# Output of a DFT surrogate for real and hypothetical materials

## cadmium calcium vanadium oxide (Cd₆Ca₄V₆O₂₅) (Amm2), (010) face
ML-DFT (r2SCAN) results
specific surface energy: 0.76 J/m^2

## Ag2Sc2B2TeO10 (P21/c), (011) surface
ML-r2SCAN+rVV10 results
specific surface energy: 1.02 J/m^2

## In2NbIr (Fm-3m), (211) surface
ML-DFT (r2SCAN) results
specific surface energy: 0.91 J/m^2

## Sc₆Mn₂In intermetallic (Immm), (011) face
ML-DFT (r2SCAN) results
specific surface energy: 1.34 J/m^2